Machine-learning estimates, not calculations

Compound, Symmetry, Case, Theory, Rate-limiting migration barrier [eV]
HfO2, P21/c, "interstitial Cr atom carrying total charge +2, monoclinic", ML-r2SCAN, 2.96